A fitted model's guesses for real and hypothetical materials (not calculations)

crystal; method; remark; hole barrier [eV]
Pm-3n Nb3Te(100) on R-3c Ga2O3(0001); ML-r2SCAN+rVV10 with HSE06 band edges; this method failed a lab check; 4.0
Pm-3m MgAu (110) on Fddd Sc2Te3 (001); ML-r2SCAN+rVV10 with HSE06 band edges; this method failed a lab check; 0.2
Pm-3n Mo3Ge (111) on Cc Cu2GeSe3 (010); ML-r2SCAN+rVV10 with HSE06 band edges; this method failed a lab check; 0.5
Pm-3n Nb3Au (110) on C2/c PbAl4O7 (001); ML-r2SCAN+rVV10 with HSE06 band edges; this method failed a lab check; 3.4